Output of a DFT surrogate (not calculations):

When a TaPt2 contact to In2AsP (001) is calculated with ML-r²SCAN with HSE06 band edges (remark: this method failed a lab check), the Schottky barrier height for electrons is 0.03 eV.
When Zr2Cu on diamond(110) is calculated with ML-r²SCAN with HSE06 band edges (remark: this method failed a lab check), the Schottky barrier height for electrons is 4.36 eV.
We ran ML-r²SCAN with HSE06 band edges on a TiAl3 contact to ZnO (0001) (remark: this method failed a lab check) and found that its Schottky barrier height for electrons is -0.78 eV.
We ran ML-r²SCAN with HSE06 band edges on a RhO2 contact to Si (100), with Y segregation (remark: this method failed a lab check) and found that its Schottky barrier height for electrons is 0.52 eV.
When a Pd2B contact to GaN (0001) is calculated with ML-r²SCAN with HSE06 band edges (remark: this method failed a lab check), the Schottky barrier height for electrons is 1.27 eV.
We ran ML-r²SCAN with HSE06 band edges on LaPt5 on InAs(001) (remark: this method failed a lab check) and found that its Schottky barrier height for electrons is -0.40 eV.
We ran ML-r²SCAN with HSE06 band edges on a Hf contact to GaN (0001) (remark: this method failed a lab check) and found that its Schottky barrier height for electrons is 1.18 eV.
When a Ni3Ge contact to InAlP2 (110) is calculated with ML-r²SCAN with HSE06 band edges (remark: this method failed a lab check), the Schottky barrier height for electrons is 1.01 eV.
When a SnP3 contact to ZnO (000-1) is calculated with ML-r²SCAN with HSE06 band edges (remark: this method failed a lab check), the Schottky barrier height for electrons is 0.13 eV.
We ran ML-r²SCAN with HSE06 band edges on a TaRu contact to GaN (10-10) (remark: this method failed a lab check) and found that its Schottky barrier height for electrons is 0.70 eV.
When a Ni5Ga3 contact to c-BN (001) is calculated with ML-r²SCAN with HSE06 band edges (remark: this method failed a lab check), the Schottky barrier height for electrons is 3.30 eV.
We ran ML-r²SCAN with HSE06 band edges on a Ca2N contact to CdSe (000-1) (remark: this method failed a lab check) and found that its Schottky barrier height for electrons is -0.27 eV.
We ran ML-r²SCAN with HSE06 band edges on a La5Si3 contact to 6H-SiC (000-1) (remark: this method failed a lab check) and found that its Schottky barrier height for electrons is 1.79 eV.
We ran ML-r²SCAN with HSE06 band edges on a HfSn contact to InGaP2 (001) (remark: this method failed a lab check) and found that its Schottky barrier height for electrons is 0.74 eV.
When Ti2Ga3 on GaN(0001) is calculated with ML-r²SCAN with HSE06 band edges (remark: this method failed a lab check), the Schottky barrier height for electrons is 0.45 eV.
When a Pt2Sn3 contact to 6H-SiC (000-1) is calculated with ML-r²SCAN with HSE06 band edges (remark: this method failed a lab check), the Schottky barrier height for electrons is 1.05 eV.
We ran ML-r²SCAN with HSE06 band edges on a V3Ir contact to InP (100) (remark: this method failed a lab check) and found that its Schottky barrier height for electrons is 0.41 eV.
When a HfW2 contact to SiGe (110) is calculated with ML-r²SCAN with HSE06 band edges (remark: this method failed a lab check), the Schottky barrier height for electrons is 0.53 eV.
When ScPt on 3C-SiC(110) is calculated with ML-r²SCAN with HSE06 band edges (remark: this method failed a lab check), the Schottky barrier height for electrons is 0.70 eV.
When a PtAl2 contact to 6H-SiC (000-1) is calculated with ML-r²SCAN with HSE06 band edges (remark: this method failed a lab check), the Schottky barrier height for electrons is 1.24 eV.
When an ErSb contact to GaN (0001) is calculated with ML-r²SCAN with HSE06 band edges (remark: this method failed a lab check; 4f levels left out), the Schottky barrier height for electrons is 0.73 eV.
When a LaSi contact to 3C-SiC (110) is calculated with ML-r²SCAN with HSE06 band edges (remark: this method failed a lab check), the Schottky barrier height for electrons is 0.56 eV.
When a Ni3Sb contact to InGaAs2 (001) is calculated with ML-r²SCAN with HSE06 band edges (remark: this method failed a lab check), the Schottky barrier height for electrons is -0.01 eV.
When a Nb3Ge contact to AlGaN2 (0001) is calculated with ML-r²SCAN with HSE06 band edges (remark: this method failed a lab check), the Schottky barrier height for electrons is 1.28 eV.
When HfH2 on Si(001) is calculated with ML-r²SCAN with HSE06 band edges (remark: this method failed a lab check), the Schottky barrier height for electrons is 0.24 eV.
We ran ML-r²SCAN with HSE06 band edges on YIr on GaSb(110) (remark: this method failed a lab check) and found that its Schottky barrier height for electrons is 0.23 eV.
We ran ML-r²SCAN with HSE06 band edges on BeCo on AlGaN2(000-1) (remark: this method failed a lab check) and found that its Schottky barrier height for electrons is 1.78 eV.
When a ZrCu5 contact to Ge (100) is calculated with ML-r²SCAN with HSE06 band edges (remark: this method failed a lab check), the Schottky barrier height for electrons is 0.37 eV.
When a Ti2Pd contact to Si (111), with Te segregation is calculated with ML-r²SCAN with HSE06 band edges (remark: this method failed a lab check), the Schottky barrier height for electrons is 0.24 eV.
We ran ML-r²SCAN with HSE06 band edges on PtGe on diamond(110) (remark: this method failed a lab check) and found that its Schottky barrier height for electrons is 4.27 eV.
When a ScP contact to F-terminated diamond (111) is calculated with ML-r²SCAN with HSE06 band edges (remark: this method failed a lab check), the Schottky barrier height for electrons is 0.84 eV.
We ran ML-r²SCAN with HSE06 band edges on Sc2Pt on AlGaN2(0001) (remark: this method failed a lab check) and found that its Schottky barrier height for electrons is 1.07 eV.